Estimates, from a fitted model

# ML-estimated volume per atom V₀ [Å³/atom]
La$_3$Zr$_2$Se$_8$Br [C2/c, no. 15] = 25
RbKNbOF$_5$ = 17.1
CeSn$_2$Au$_2$ = 23
BaSrSi$_2$O$_6$ = 14.7
Sr3Ga8 = 24
Na3MoN3 = 15.2
CaCo$_7$O$_{12}$ = 9.0
Rb$_2$Y$_9$HgSe$_9$ = 27
Na$_4$Zn$_2$P$_6$O$_{17}$ = 12.6
lithium hexafluorosilicate (Li$_2$SiF$_6$) = 10.1
RbCsF$_2$ [I4/mcm, no. 140] = 24
Mn3O18Te6Tl2 = 15.1
KDyH$_2$P$_2$SO$_9$ = 12.9
YRhO$_3$ = 11.3
Mn2Sn0.96Ge0.04S4 = 20
La$_3$NbSe$_7$ = 25
SrSc$_2$NiO$_5$ = 11.9
Se$_2$Te$_2$Sb = 29
Ga$_2$Ag$_2$Te$_3$S [C2, no. 5] = 27
MnAsYO$_5$ = 13.0
Ba3Ga2Si4O14 = 14.1
ZnCoGe = 13.9
Ba$_2$Yb$_2$GeO$_7$ = 14.9
CsZrBr$_4$ = 35